Machine-learning estimates, not calculations

Y on Ca's site next to interstitial O in CaF2 (Fm-3m) was studied in ML-HSE06 (remark: shallow levels aren't counted), where its transition level above valence band (+1/0) equals 3.52 eV.
Within ML-estimated HSE06, oxygen replacing a silicon atom beside cadmium in place of one carbon atom in 4H-SiC (remark: shallow levels aren't counted) is found to have a transition level for +1/0 relative to the VBM of 0.75 eV.
K replacing a Mg atom paired with a Sc atom occupying a Mg site in MgO (Fm-3m) was studied in ML-HSE06 (remark: shallow levels aren't counted), where its position of the +1/0 level above the VBM equals 0.42 eV.
Within ML-HSE06, one C atom in place of a host Si atom next to Mg occupying one Si site in β-Si3N4 (remark: shallow levels aren't counted) is found to have a transition level above valence band (-1/-2) of 1.99 eV.
A complex of Mo in place of one Ga atom and substitutional Si on the Ga sublattice in β-Ga2O3 (C2/m) was studied in surrogate HSE06 (remark: shallow levels aren't counted), where its ε(+2/+1) − E_V equals 2.81 eV.
Within estimated HSE06, Ti on the Ga sublattice and one Fe atom in an interstitial position side by side in zinc-blende GaP (remark: shallow levels aren't counted) is found to have a +1/0 thermodynamic level (from VBM) of 1.23 eV.
A V_Al vacancy paired with a Mn_i interstitial in theta-Al2O3 was studied in ML-HSE06 (remark: shallow levels aren't counted), where its position of the +1/0 level above the VBM equals 1.36 eV.
Within ML-HSE06, a nearest-neighbor pair of a missing Ga atom and S substituting for Sb in zinc-blende GaSb (remark: shallow levels aren't counted) is found to have a 0/-1 level relative to the VBM of 0.1 eV.